Surrogate-model predictions

When P63/mcm Zr5Ge3(0001) on Fm-3m Ir(111) is calculated with ML-predicted r2SCAN+rVV10, the work of separation per unit area is 4.35 J/m^2.

When P6$_3$/mmc NbSe$_2$(0001)/Fm$\bar{3}$m SrS(100) is calculated with ML-predicted r2SCAN+rVV10 (remark: this method failed a lab check: work of separation), the work of separation per unit area is 0.46 J/m^2.